Properties predicted by machine learning for materials that may not exist (not simulated directly).

| Crystal | Method | Remark | Contact angle [degrees] |
|---|---|---|---|
| Ag(111) on Sc-ended ScB2(11−21) (aluminium diboride structure) | ML-r²SCAN+rVV10 | this method failed a lab check | 59 |
| IrSi(011)–Pb(001) interface | ML-r²SCAN+rVV10 | this method failed a lab check | 0 |
| β-gallia-structured Ga2O3(010)–Ru(0001) interface | ML-r²SCAN+rVV10 | this method failed a lab check | 106 |
| VC(001)–Ru(0001) interface | ML-r²SCAN+rVV10 | this method failed a lab check | 82 |
| Li(110) on Hf-ended SrHfO3(101) (orthorhombic perovskite structure) | ML-r²SCAN+rVV10 | this method failed a lab check | 0 |
| Si-terminated Mo5Si3(110)–CoAl(110) interface | ML-r²SCAN+rVV10 | this method failed a lab check | 73 |
| Mo(110) on NbSi2(0001) (C40 structure) | ML-r²SCAN+rVV10 | this method failed a lab check | 61 |
| Ta2B(101)–Os(0001) interface | ML-r²SCAN+rVV10 | this method failed a lab check | 60 |
| Ta(110) on MgTiO3(0001) (ilmenite structure) | ML-r²SCAN+rVV10 | this method failed a lab check | 109 |
| Be(0001) on WC-ended W2C(110) (ζ-Fe2N structure) | ML-r²SCAN+rVV10 | this method failed a lab check | 27 |
| TiAl-terminated Ti3AlN(111)–Ni(111) interface | ML-r²SCAN+rVV10 | this method failed a lab check | 8 |
| CuAu(101) on RuSi(110) (caesium chloride structure) | ML-r²SCAN+rVV10 | this method failed a lab check | 16 |